Values estimated by a neural network for materials that may not exist

When hexagonal ZnO(10-10)/monoclinic SrBi2O4(100) is calculated with ML-r²SCAN+rVV10 with HSE06 band edges, the hole barrier from the film into the substrate is -0.11 eV.
We ran ML-r2SCAN meta-GGA on TiSr2O4 (110) (No. 91) (from the bulk band edges) and found that its ionization potential (IP) is 4.77 eV.
When GaPr2Se (No. 63) is calculated with ML-HSE06 hybrid DFT (remark: 4f levels left out), the predicted bandgap is 0.00 eV.
When V2Sr2O7 (010) (No. 44) (from the bulk band edges) is calculated with ML-HSE06 hybrid DFT, the ionization potential (IP) is 7.73 eV.
We ran ML-r²SCAN+rVV10 on Cu2PtTe6 (P-31m) and found that its modulus of rigidity is 27.7 GPa.
When Zr4B3 (No. 166) is calculated with ML-r2SCAN meta-GGA, the room-temperature resistivity is 39.7 uOhm cm.
We ran ML-r²SCAN0 on Rb2Ga2O7B2 (No. 14) and found that its predicted bandgap is 6.82 eV.
When SrKSb (No. 216) is calculated with ML-r²SCAN+rVV10, the modulus of rigidity is 9.9 GPa.
We ran ML-r²SCAN+rVV10 on Pnma GeSe(001) on Pnma Sb2S3(100) (remark: this method failed a lab check) and found that its work of separation per unit area is 0.27 J m⁻².
When a neutral V vacancy in Zr3VN4 (Pm-3m) (V-rich) is calculated with ML-r2SCAN meta-GGA, the formation energy is 1.36 eV.
When the (111) surface of Hg3Be4Te7 (C2) (from the bulk band edges) is calculated with ML-r²SCAN+rVV10, the ionization potential (IP) is 5.24 eV.
We ran ML-r2SCAN meta-GGA on HgZn2O3 (P41212) and found that its static dielectric constant ε0 is 11.7.
When a film of cubic RbHgF3(100) on cubic ScB12(100) is calculated with ML-r²SCAN+rVV10 (remark: this method failed a lab check), the work of separation per unit area is 3.41 J m⁻².
We ran ML-r²SCAN+rVV10 with HSE06 band edges on P-43m Cu3TaSe4(110) on F-43m GaP(110) and found that its hole barrier from the film into the substrate is 0.06 eV.
We ran ML-r2SCAN meta-GGA on a pair of Ca_Pd and Pd_Ca antisite defects in CaPd2U2 (No. 127) (charge: 0) and found that its E_f (close antisite pair) is 1.75 eV.
When the (001) surface of Ta2S (P4/nmm) is calculated with ML-vdW-DF3-opt2, the work function is 3.93 eV.